Surrogate-model predictions

Crystal & System & Functional & Rate-limiting migration barrier [eV] \\
\hline
3C-SiC & vacancy-assisted S on C sites (with V_C) [0] & ML-r2SCAN & 4.38 \\